Estimates, from a fitted model

# ML-estimated band-gap energy [eV]; ML-estimated thermal conductivity [W/mK]; ML-estimated Young modulus [gigapascals]
Fe3GaO6, 2.22 8.3 220
Ag3SeI, 0.74 0.258 33
Cs5Tm3Mg3P2S15, 3.29 0.81 41
Mo0.8Hf0.2Se2, 1.03 5.8 79
Rb2PtC4N3.3P0.7, 2.94 1.79 26
KGaO3, 3.99 2.51 58
Na3AgSn3Se8, 1.76 0.57 30
Ti0.85H0.15O2, 3.16 3.49 180
Sr2ZnBi0.2Sb0.8O6, 3.52 2.45 140
BaTl2SiSe4, 2.06 0.427 31
Pb0.98Ca0.02S, 0.45 1.96 74
Ca2Te2O7, 3.48 2.54 120
Zn0.6Ge0.4Se, 1.77 2.61 52
In0.59Ga0.41As, 0.70 8.1 80
Nd3AgSiSe0.42S6.58, 2.52 0.86 90
Ag2Sn0.99Hf0.01Se3, 0.84 0.335 31